trigonal Ba₃Lu₂WO₉ [#164] | ML-HSE | estimated E_g (with SOC) 3.71 eV